Li4PbSi2S6 (space group C2) was studied in ML-r²SCAN shifted to the HSE06 gap, where its long-wavelength birefringence equals 0.07.

Within ML-r²SCAN shifted to the HSE06 gap, RbAgF4 (space group Cmm2) is found to have a long-wavelength birefringence of 0.22.

AgBO2 (space group I-4m2) was studied in ML-r²SCAN shifted to the HSE06 gap, where its long-wavelength birefringence equals 0.015.

BaLa2CuO5 (space group P4/mbm) was studied in ML-r²SCAN shifted to the HSE06 gap, where its long-wavelength birefringence equals 0.04.

Y2AsH3 (space group C2/m) was studied in ML-r²SCAN shifted to the HSE06 gap, where its long-wavelength birefringence equals 0.15.

SrRuSbO6 (space group P312) was studied in ML-r²SCAN shifted to the HSE06 gap, where its long-wavelength birefringence equals 0.20.

BaCuCr2O8 (space group R-3) was studied in ML-r²SCAN+U shifted to the HSE06 gap, where its long-wavelength birefringence equals 0.06.

BaPtH2 (space group R-3m) was studied in ML-r²SCAN+rVV10 shifted to the HSE06 gap, where its long-wavelength birefringence equals 0.23.

thorium titanate (ThTi2O6) (space group C2/c) was studied in ML-r²SCAN shifted to the HSE06 gap, where its long-wavelength birefringence equals 0.10.

Ba6Si2NH (space group P21/c) was studied in ML-r²SCAN+rVV10 shifted to the HSE06 gap, where its long-wavelength birefringence equals 0.09.

Within ML-r²SCAN+rVV10 shifted to the HSE06 gap, IInBr4 (space group P41212) is found to have a long-wavelength birefringence of 0.24.

Cd4Nb2O9 (space group Cc) was studied in ML-r²SCAN+U shifted to the HSE06 gap, where its long-wavelength birefringence equals 0.04.

Mn2HfS6 (space group C2/m) was studied in ML-r²SCAN+U shifted to the HSE06 gap, where its long-wavelength birefringence equals 0.7.

Within ML-r²SCAN+U shifted to the HSE06 gap, Sc2AlVO6 (space group R-3) is found to have a long-wavelength birefringence of 0.07.

Tl2PtCl4 (space group P4/mmm) was studied in ML-r²SCAN+rVV10 shifted to the HSE06 gap, where its long-wavelength birefringence equals 0.12.

Within ML-r²SCAN shifted to the HSE06 gap, Li2WS4 (space group P-42m) is found to have a long-wavelength birefringence of 0.04.

Within ML-r²SCAN shifted to the HSE06 gap, tellurium trioxide (TeO3) (space group P21/c) is found to have a long-wavelength birefringence of 0.05.

Mg3Ni3As4O16 (space group P-3m1) was studied in ML-r²SCAN+rVV10 shifted to the HSE06 gap, where its long-wavelength birefringence equals 0.03.

LiFe2I6 (space group C2/c) was studied in ML-r²SCAN shifted to the HSE06 gap, where its long-wavelength birefringence equals 0.13.

Within ML-r²SCAN+rVV10 shifted to the HSE06 gap, Ti2CoCu4Au5S10 (space group Cc) is found to have a long-wavelength birefringence of 0.25.

Ga4Te3 (space group Pnnm) was studied in ML-r²SCAN+rVV10 shifted to the HSE06 gap, where its long-wavelength birefringence equals 0.3.

Cs4TlAu2OF9 (space group P-1) was studied in ML-r²SCAN shifted to the HSE06 gap, where its long-wavelength birefringence equals 0.22.

Within ML-r²SCAN+U shifted to the HSE06 gap, nickel tungstate (NiWO4) (space group Imma) is found to have a long-wavelength birefringence of 0.13.

Within ML-r²SCAN shifted to the HSE06 gap, SrSe6O13 (space group R-3) is found to have a long-wavelength birefringence of 0.12.

Within ML-r²SCAN shifted to the HSE06 gap, Mg36Mo3PN27 (space group P-1) is found to have a long-wavelength birefringence of 0.17.

Ca3TeO6 (space group R-3c) was studied in ML-r²SCAN shifted to the HSE06 gap, where its long-wavelength birefringence equals 0.018.

Within ML-r²SCAN shifted to the HSE06 gap, Na2Rb3ReO6 (space group C2/m) is found to have a long-wavelength birefringence of 0.024.

Within ML-r²SCAN+rVV10 shifted to the HSE06 gap, C6H16Br4CuN2 (space group P21/m) is found to have a long-wavelength birefringence of 0.12.

Within ML-r²SCAN+rVV10 shifted to the HSE06 gap, K5Rb2Ce2Mn2Se9 (space group P-1) is found to have a long-wavelength birefringence of 0.11.

Within ML-r²SCAN+rVV10 shifted to the HSE06 gap, Ra2SbCl (space group R-3m) is found to have a long-wavelength birefringence of 0.06.

C4H6N2O4Se (space group P-1) was studied in ML-r²SCAN+rVV10 shifted to the HSE06 gap, where its long-wavelength birefringence equals 0.3.

Within ML-r²SCAN+rVV10 shifted to the HSE06 gap, RbK2AgI4 (space group Cmcm) is found to have a long-wavelength birefringence of 0.012.